Within ML-HSE06, rhombohedral TmNaTe2 in No. 166 (remark: 4f levels left out) is found to have a predicted energy gap of 1.8 eV.
triclinic Sc2S3 in No. 2 was studied in ML-GW (G0W0 from r2SCAN), where its predicted energy gap equals 2.8 eV.
hexagonal InK6Te2Se2Cl in No. 186 was studied in ML-HSE06, where its predicted energy gap equals 2.5 eV.
Within ML-HSE06, NaGaAg3Sc3Se8 in P4/m is found to have a predicted energy gap of 1.3 eV.
rhombohedral Hg3Be2Te3 in No. 148 was studied in ML-HSE06, where its predicted energy gap equals 0.9 eV.
Within ML-HSE06, triclinic MgLa4Sr3Cs4Te12 in No. 1 is found to have a predicted energy gap of 2.2 eV.
triclinic YNa2RbCl6 in No. 1 was studied in ML-HSE06, where its predicted energy gap equals 6.6 eV.
Within ML-HSE06, rhombohedral WCoV4S7 in No. 148 is found to have a predicted energy gap of 0.4 eV.
Within ML-HSE06, trigonal CdPbTeSe6 in No. 150 is found to have a predicted energy gap of 0.8 eV.
LiLa2VO6 in P21/c was studied in ML-HSE06, where its predicted energy gap equals 3.4 eV.
Within ML-HSE06, orthorhombic YbNdS3 in No. 63 (remark: 4f levels left out) is found to have a predicted energy gap of 1.5 eV.
Within ML-HSE06, CoNbP5 in P-1 is found to have a predicted energy gap of 0.0 eV.
Rb2C6ON8 in C2221 was studied in ML-HSE06, where its predicted energy gap equals 5.0 eV.
Within ML-HSE06 with spin-orbit coupling, Al2O2Te in I4/mmm is found to have a predicted energy gap of 0.2 eV.
monoclinic C4H12N2O13Si6 in No. 15 was studied in ML-HSE06, where its predicted energy gap equals 7.1 eV.
Within ML-HSE06+D3, tetragonal TlMg2CuTe4 in No. 121 is found to have a predicted energy gap of 1.0 eV.
Within an ML model of an optimally tuned hybrid with spin-orbit coupling, monoclinic SnCdRb2O4 in No. 7 is found to have a predicted energy gap of 4.5 eV.
hexagonal C6H9N3O3 in No. 176 was studied in ML-HSE06, where its predicted energy gap equals 5.6 eV.
InSiNbO6 in P42nm was studied in ML-HSE06, where its predicted energy gap equals 3.6 eV.
Within ML-HSE06, triclinic Cu5Ca2As4O18H2 in No. 2 is found to have a predicted energy gap of 3.8 eV.
hexagonal NaSb2O5 in No. 176 was studied in ML-HSE06, where its predicted energy gap equals 0.1 eV.
monoclinic ordered Sr2.25Ca0.75SnI2 in No. 12 was studied in ML-HSE06, where its predicted energy gap equals 0.6 eV.
Within ML-HSE06, orthorhombic Hf3Sb2PbS10 in No. 62 is found to have a predicted energy gap of 1.9 eV.
CdIn4As4Se in R3m was studied in ML-GW (G0W0 from HSE06), where its predicted energy gap equals 0.5 eV.
monoclinic ordered Sr0.25Ca0.75Cu2O4 in No. 6 was studied in ML-HSE06, where its predicted energy gap equals 1.5 eV.
Within ML-HSE06, Ba3TaBe4NiN7 in P-1 is found to have a predicted energy gap of 2.3 eV.
BaSr2VFe4F22 in P2/m was studied in ML-GW (G0W0 from r2SCAN), where its predicted energy gap equals 3.8 eV.
orthorhombic BaLa2O5 in No. 62 was studied in ML-HSE06, where its predicted energy gap equals 4.5 eV.
Within ML-HSE06, trigonal MgSr4As8O24I2 in No. 147 is found to have a predicted energy gap of 3.6 eV.
monoclinic NiTc3Rb2F15 in No. 12 was studied in ML-HSE06, where its predicted energy gap equals 3.5 eV.
Within ML-HSE06, triclinic Nb3Hf2SbN8O2 in No. 2 is found to have a predicted energy gap of 2.1 eV.
rhombohedral GaIn2PO6 in No. 146 was studied in ML-HSE06, where its predicted energy gap equals 2.7 eV.